monoclinic Sr2Sn3O8 in C2/m, #12 / ML-r2SCAN meta-GGA / isotopically pure average lattice thermal conductivity at 300 K (r2SCAN, BTE): 9.2 W/mK
tetragonal LiAgF4 in I4/mcm, #140, 300 K / ML-r2SCAN meta-GGA / κ_lat without phonon-isotope scattering: 2.05 W/mK